Estimates, from a fitted model

ML-estimated second-order elastic constant C11 [GPa]:
Dy₂Ti₂S₇: 140
Lu4Si6Ru7: 270
YbNi2P2C: 280
Ga₃As₇: 90
SnIF: 41
LaO: 270
Nb0.83Mo0.17: 270
LaMn: 62